Estimates, from a fitted model

# ML-estimated band gap [eV]
CuIn₀.₈Bi₀.₂SnS₄ 1.2
LiY₃GeS₇ 2.8
GeSTe 1.6
RbAgP0.6I0.4Se3 2.0
CsLaSe2 3.2
Sr₀.₂₂Pb₀.₇₈Se 0.73
KSc(SeS₃)₂ 2.0
CaLu₂H₄O₆ 5.6